{"formula": "melt-quenched amorphous Te32S32Se19As17", "xc": "ML-r²SCAN+rVV10", "remark": "a learned potential made the glass", "energy of formation ΔE_f [eV/atom]": 0.06}
{"formula": "amorphous Al62Si38", "xc": "ML-r²SCAN", "remark": "a learned potential made the glass", "energy of formation ΔE_f [eV/atom]": 0.11}
{"formula": "amorphous In47Si31Ge22 oxide", "xc": "ML-r²SCAN+rVV10", "remark": "a learned potential made the glass", "energy of formation ΔE_f [eV/atom]": -2.14}
{"formula": "amorphous Y72Ta28 oxide", "xc": "ML-r²SCAN+rVV10", "remark": "a learned potential made the glass", "energy of formation ΔE_f [eV/atom]": -3.65}
{"formula": "amorphous W70Ta30", "xc": "ML-r²SCAN", "remark": "a learned potential made the glass", "energy of formation ΔE_f [eV/atom]": 0.31}
{"formula": "melt-quenched amorphous SiO2/La2O3-doped HfO2 (10.8 mol% SiO2 and 7.5 mol% La2O3)", "xc": "ML-r²SCAN+rVV10", "remark": "a learned potential made the glass", "energy of formation ΔE_f [eV/atom]": -3.68}
{"formula": "melt-quenched amorphous Hf0.71Al0.14Y0.15O1.28N0.38", "xc": "ML-r²SCAN+rVV10", "remark": "a learned potential made the glass", "energy of formation ΔE_f [eV/atom]": -3.20}
{"formula": "melt-quenched amorphous SrO-La2O3-Al2O3-BaO (molar ratio 71.9:15:4.8:8.4)", "xc": "ML-r²SCAN+rVV10", "remark": "a learned potential made the glass", "energy of formation ΔE_f [eV/atom]": -3.16}
{"formula": "melt-quenched amorphous Te50Ge31Si19", "xc": "ML-r²SCAN+rVV10", "remark": "a learned potential made the glass", "energy of formation ΔE_f [eV/atom]": 0.07}
{"formula": "amorphous Si46Ta54 at 2.428 g/cm³", "xc": "ML-r²SCAN+rVV10", "remark": "a learned potential made the glass", "energy of formation ΔE_f [eV/atom]": -0.06}
{"formula": "melt-quenched amorphous ZnO-doped Ga2O3 (5.8 mol% ZnO)", "xc": "ML-r²SCAN+rVV10", "remark": "a learned potential made the glass", "energy of formation ΔE_f [eV/atom]": -1.99}
{"formula": "amorphous Ni45Cu25Ca20Ti10", "xc": "ML-r²SCAN", "remark": "a learned potential made the glass", "energy of formation ΔE_f [eV/atom]": -0.06}